Estimated by a model fitted to DFT

We ran surrogate HSE06 on a defect pair of the N interstitial and substitutional C on the O site (N$_{i}$–C$_{O}$) in A-type La$_{2}$O$_{3}$ and found that its binding energy (positive if they attract) (Fermi level at the conduction band's bottom) is 0.03 eV. We ran ML-HSE06 on a defect pair of substitutional Nb on the Be site and substitutional Li on the Be site (Nb$_{Be}$–Li$_{Be}$) in wurtzite BeO and found that its binding energy (positive if they attract) (Li_Be(-1) + Nb_Be(-3) → Li_Be–Nb_Be(-4)) is -1.39 eV. When a defect pair of substitutional Nb on the Ga site and substitutional Be on the Ga site (Nb$_{Ga}$–Be$_{Ga}$) in α-GaN is calculated with estimated HSE06 (remark: shallow levels aren't counted), the transition level above valence band (0/-1) is 3.17 eV. When P on Al's site next to Zn on Al's site in wurtzite AlN (P63mc) is calculated with ML-predicted HSE06 (remark: shallow levels aren't counted), the transition level above valence band (+1/-1) is 4.41 eV. When a defect pair of the K interstitial and substitutional vanadium on the Si site in 4H-SiC is calculated with surrogate HSE06, the binding energy (positive if they attract) (vanadium_Si(+1) + K_i(+1) → vanadium_Si–K_i(+2)) is 0.03 eV. We ran ML-estimated r²SCAN on vacancy-assisted diffusion of substitutional Sn on Si sites in Si (Fd$\bar{3}$m, No. 227) (diamond-cubic, charge state +1) and found that its migration barrier is 1.62 eV. We ran ML-estimated r²SCAN on Zn interstitial migration in aluminum oxide Al$_{2}$O$_{3}$ (R$\bar{3}$c, No. 167) (corundum, charge state 0) and found that its migration barrier is 1.46 eV. We ran ML-estimated r²SCAN on Pd migration by the interstitial mechanism in HfO2 (P21/c) (monoclinic, charge +3) and found that its migration barrier is 3.63 eV. We ran surrogate HSE06 on a defect pair of the H interstitial and the Fe interstitial (H$_{i}$–Fe$_{i}$) in 2H-WSe$_{2}$ (P6$_{3}$/mmc, No. 194) and found that its binding energy (positive if they attract) (between neutral defects) is 0.49 eV. We ran ML-HSE06 on a defect pair of the Co interstitial and substitutional B on the Ga site (Co$_{i}$–B$_{Ga}$) in beta-Ga$_{2}$O$_{3}$ (C2/m, No. 12) (remark: shallow levels aren't counted) and found that its transition level below conduction band (+3/+2) is 3.94 eV. When a defect pair of substitutional Mo on the Si site and substitutional F on the N site (Mo$_{Si}$–F$_{N}$) in sinoite (Si$_{2}$N$_{2}$O) is calculated with estimated HSE06, the binding energy (positive if they attract) (F_N(-1) + Mo_Si(-1) → F_N–Mo_Si(-2)) is 1.63 eV. When vacancy-assisted diffusion of substitutional Cl on C sites in C (Fd$\bar{3}$m, No. 227) (diamond-cubic, charge state +1) is calculated with surrogate r²SCAN, the migration barrier is 6.48 eV. We ran ML-predicted HSE06 on B interstitial migration in copper oxide Cu$_{2}$O (Pn$\bar{3}$m, No. 224) (cuprite, charge state -1) and found that its migration barrier is 1.22 eV. When Ga on Hf's site next to Ti on Zr's site in HfZrO4 (Pc) (an ordered alloy) is calculated with ML-estimated HSE06 (remark: shallow levels aren't counted), the transition level above valence band (-3/-4) is 5.56 eV. We ran estimated HSE06 on a defect pair of the H interstitial and substitutional B on the Ti site (H$_{i}$–B$_{Ti}$) in rutile TiO$_{2}$ (P4$_{2}$/mnm, No. 136) (remark: shallow levels aren't counted) and found that its transition level above valence band (0/-1) is 3.11 eV. When Nb on In's site next to P on O's site in InGaZnO4 (P2/m) (an ordered alloy) is calculated with ML-estimated HSE06 (remark: shallow levels aren't counted), the transition level below conduction band (+7/+5) is 2.26 eV. When vacancy-assisted diffusion of substitutional Mg on N sites in tantalum nitride TaN (P$\bar{6}$m2, No. 187) (WC-type) is calculated with surrogate r²SCAN, the migration barrier is 4.59 eV. We ran ML-estimated HSE06 on a defect pair of substitutional C on the O site and substitutional C on the In site (C$_{O}$–C$_{In}$) in bixbyite In$_{2}$O$_{3}$ (Ia$\bar{3}$, No. 206) (remark: shallow levels aren't counted) and found that its transition level above valence band (+7/+5) is 0.72 eV. When a defect pair of substitutional K on the Ga site and substitutional B on the Ga site (K$_{Ga}$–B$_{Ga}$) in ZB GaAs is calculated with ML-estimated HSE06, the binding energy (positive if they attract) (B_Ga(0) + K_Ga(-2) → B_Ga–K_Ga(-2)) is 0.4 eV. We ran estimated r²SCAN on Cl migration by the vacancy mechanism in ZrO2 (P42/nmc) (tetragonal, on O's site, paired with a vacancy of O, charge +3) and found that its migration barrier is 1.39 eV. When a defect pair of substitutional Na on the Si site and substitutional Ge on the Hf site (Na$_{Si}$–Ge$_{Hf}$) in Hf1 O4 Si1 (I4$_{1}$/amd, No. 141) is calculated with ML-predicted HSE06, the binding energy (positive if they attract) (Ge_Hf(0) + Na_Si(+1) → Ge_Hf–Na_Si(+1)) is 1.38 eV. We ran ML-estimated HSE06 on a defect pair of a P-on-In antisite defect and substitutional Cl on the P site (P$_{In}$–Cl$_{P}$) in ZB InP and found that its binding energy (positive if they attract) (Fermi level at the conduction band's bottom) is 1.53 eV. We ran surrogate HSE06 on a defect pair of substitutional Sn on the Zr site and substitutional Ge on the Si site (Sn$_{Zr}$–Ge$_{Si}$) in zircon-type ZrSiO$_{4}$ (remark: shallow levels aren't counted) and found that its transition level above valence band (0/-2) is 5.01 eV. We ran estimated HSE06 on a defect pair of substitutional Zr on the Si site and substitutional As on the Si site (Zr$_{Si}$–As$_{Si}$) in beta-Si$_{3}$N$_{4}$ and found that its binding energy (positive if they attract) (As_Si(-1) + Zr_Si(-1) → As_Si–Zr_Si(-2)) is 0.39 eV.